Surrogate-model predictions

crystal; theory; remark; result
Pm-3m LuMg(100) on Fm-3m Rh(110); surrogate r2SCAN+rVV10; -; work of separation per unit area 5.03 J m⁻²
film of In2Si2O7 (110) on PtF4 (010); surrogate r2SCAN+rVV10; -; work of separation per unit area 0.42 J m⁻²
film of Ru (0001) on LiZnP (110); surrogate r2SCAN+rVV10; this method failed a lab check: work of separation; work of separation per unit area 2.64 J m⁻²
film of Dy (0001) on La2BiO2 (101); surrogate r2SCAN+rVV10; -; work of separation per unit area 2.08 J m⁻²
film of Mo5Ge3 (101) on monoclinic MoO2 (100); surrogate r2SCAN+rVV10; -; work of separation per unit area 2.21 J m⁻²
film of CoSi2 (110) on rhombohedral LaAlO3 (11-20); surrogate r2SCAN+rVV10; this method failed a lab check: work of separation; work of separation per unit area 1.78 J m⁻²
film of V2AlC (0001) on NbIr (100); surrogate r2SCAN+rVV10; -; work of separation per unit area 5.64 J m⁻²
R-3m CsICl2(01-12) on R-3m B6P(01-12); surrogate r2SCAN+rVV10; -; work of separation per unit area 1.84 J m⁻²
film of ZrW2 (110) on SrN2O6 (110); surrogate r2SCAN+rVV10; this method failed a lab check: work of separation; work of separation per unit area 2.99 J m⁻²
film of TmTl (111) on zinc-blende BN (111)A; surrogate r2SCAN+rVV10; this method failed a lab check: work of separation; work of separation per unit area 3.06 J m⁻²
film of Rh (100) on Cu2ZnGeSe4 (001); surrogate r2SCAN+rVV10; this method failed a lab check: work of separation; work of separation per unit area 1.99 J m⁻²
film of LaRu2 (110) on Cu2SnTe3 (010); surrogate r2SCAN+rVV10; -; work of separation per unit area 1.84 J m⁻²
film of Fe (100) on hexagonal MoTe2 (0001); surrogate r2SCAN+rVV10; this method failed a lab check: work of separation; work of separation per unit area 1.23 J m⁻²
Pm-3n Nb3Sn(110) on Pm-3m TmMg(110); surrogate r2SCAN+rVV10; -; work of separation per unit area 3.1 J m⁻²
film of Ta4AlC3 (0001) on AgScO2 (11-20); surrogate r2SCAN+rVV10; this method failed a lab check: work of separation; work of separation per unit area 2.61 J m⁻²
film of Tb (10-10) on BaS (100); surrogate r2SCAN+rVV10; this method failed a lab check: work of separation; work of separation per unit area 0.73 J m⁻²
film of Pd7Se2 (001) on BaSrTi2O6 (100) [perovskite (110)]; surrogate r2SCAN+rVV10; this method failed a lab check: work of separation; work of separation per unit area 0.91 J m⁻²
film of HfRu (100) on Ta2C (0001); surrogate r2SCAN+rVV10; -; work of separation per unit area 5.74 J m⁻²
film of V3Sb (110) on NaBr (110); surrogate r2SCAN+rVV10; this method failed a lab check: work of separation; work of separation per unit area 0.83 J m⁻²
film of PtSi (011) on TiSb2 (101); surrogate r2SCAN+rVV10; -; work of separation per unit area 1.65 J m⁻²
film of WN (10-12) on Ba2PbO4 (001); surrogate r2SCAN+rVV10; this method failed a lab check: work of separation; work of separation per unit area 2.3 J m⁻²
P63/mmc NiSb(0001) on I4/mmm Ca4Bi2O(001); surrogate r2SCAN+rVV10; this method failed a lab check: work of separation; work of separation per unit area 1.5 J m⁻²
Be (0001) on CoSi (110) (FeSi structure); surrogate r2SCAN+rVV10; this method has passed no lab check, and failed one on pairs that react; interface separation energy 2.52 J m⁻²
film of NiGe (101) on Ca4P2O (101); surrogate r2SCAN+rVV10; this method failed a lab check: work of separation; work of separation per unit area 1.55 J m⁻²